Formula, Theory, Remark, Result
InGaAs (In fraction 0.375)/AlGaAs (Al fraction 0.5625) interface grown on ZnSe(001), ML-HSE06 with spin–orbit coupling, this method failed a lab check, valence band lineup (In₀.₃₇₅Ga₀.₆₂₅As measured from Al₀.₅₆₂₅Ga₀.₄₃₇₅As) 0.47 eV
ZnCdSe (Zn fraction 0.4375)/Zn₀.₃₁₂₅Cd₀.₁₈₇₅Mg₀.₅Se interface grown on GaSb(110), ML-HSE06 with spin–orbit coupling, this method failed a lab check, valence band lineup (Zn₀.₄₃₇₅Cd₀.₅₆₂₅Se measured from Zn₀.₃₁₂₅Cd₀.₁₈₇₅Mg₀.₅Se) 0.34 eV
Ge/Si0.375Ge0.625 on Si0.71875Ge0.28125(001), ML-HSE06 with spin–orbit coupling, this method failed a lab check, valence band lineup (Ge measured from Si₀.₃₇₅Ge₀.₆₂₅) 0.40 eV
InAlAs (In fraction 0.75)/Al₀.₁₈₇₅Ga₀.₈₁₂₅As₀.₅₆₂₅Sb₀.₄₃₇₅ interface grown on InP(001), ML-HSE06 with spin–orbit coupling, this method failed a lab check, valence band lineup (In₀.₇₅Al₀.₂₅As measured from Al₀.₁₈₇₅Ga₀.₈₁₂₅As₀.₅₆₂₅Sb₀.₄₃₇₅) -0.35 eV
AlAs/In₀.₆₈₇₅Ga₀.₃₁₂₅As₀.₂₅P₀.₇₅ interface grown on InAs(001), ML-HSE06 with spin–orbit coupling, this method failed a lab check, valence band lineup (AlAs measured from In₀.₆₈₇₅Ga₀.₃₁₂₅As₀.₂₅P₀.₇₅) -0.14 eV
SiGe (Ge fraction 0.375)/Zn₀.₇₅Mg₀.₂₅S₀.₅Se₀.₅ interface grown on MgS₀.₈₇₅Se₀.₁₂₅(110), ML-HSE06 with spin–orbit coupling, this method failed a lab check, valence band lineup (Si₀.₆₂₅Ge₀.₃₇₅ measured from Zn₀.₇₅Mg₀.₂₅S₀.₅Se₀.₅) 1.60 eV
Al₀.₁₂₅Ga₀.₈₇₅As₀.₈₁₂₅P₀.₁₈₇₅/In₀.₃₁₂₅Al₀.₆₂₅Ga₀.₀₆₂₅As interface grown on InP(001), ML-HSE06 with spin–orbit coupling, this method failed a lab check, valence band lineup (Al₀.₁₂₅Ga₀.₈₇₅As₀.₈₁₂₅P₀.₁₈₇₅ measured from In₀.₃₁₂₅Al₀.₆₂₅Ga₀.₀₆₂₅As) 0.35 eV
GaN/Mg₀.₁₂₅Cd₀.₁₈₇₅Zn₀.₆₈₇₅O interface grown on ZnO(101̄0), ML-HSE06 with spin–orbit coupling, this method failed a lab check, valence band lineup (GaN measured from Mg₀.₁₂₅Cd₀.₁₈₇₅Zn₀.₆₈₇₅O) 0.05 eV
ZnS₀.₂₅Se₀.₁₂₅Te₀.₆₂₅/In₀.₂₅Al₀.₇₅As₀.₄₃₇₅Sb₀.₅₆₂₅ interface grown on InP(001), ML-HSE06 with spin–orbit coupling, this method failed a lab check, valence band lineup (ZnS₀.₂₅Se₀.₁₂₅Te₀.₆₂₅ measured from In₀.₂₅Al₀.₇₅As₀.₄₃₇₅Sb₀.₅₆₂₅) -0.59 eV
SiGe (Ge fraction 0.90625)/AlGaAs (Al fraction 0.25) interface grown on GaAs(001), ML-HSE06 with spin–orbit coupling, this method failed a lab check, valence band lineup (Si₀.₀₉₃₇₅Ge₀.₉₀₆₂₅ measured from Al₀.₂₅Ga₀.₇₅As) 0.67 eV
GaAs/Si₀.₀₉₃₇₅Ge₀.₇₈₁₂₅Sn₀.₁₂₅ interface grown on AlP₀.₅₆₂₅Sb₀.₄₃₇₅(001), ML-HSE06 with spin–orbit coupling, this method failed a lab check, valence band lineup (GaAs measured from Si₀.₀₉₃₇₅Ge₀.₇₈₁₂₅Sn₀.₁₂₅) -0.55 eV
Zn0.625Mg0.375S/Si0.0625Ge0.9375 on Si0.5625Ge0.4375(001), ML-HSE06 with spin–orbit coupling, this method failed a lab check, valence band lineup (Zn₀.₆₂₅Mg₀.₃₇₅S measured from Si₀.₀₆₂₅Ge₀.₉₃₇₅) -2.33 eV